# Learned estimates of DFT results for possibly hypothetical materials (not first-principles results)

Q: What does ML-r²SCAN give for Cu2NiSiO4 (Fmm2) (at 300 K)?
A: The median phonon mean free path for heat conduction is 24 nm.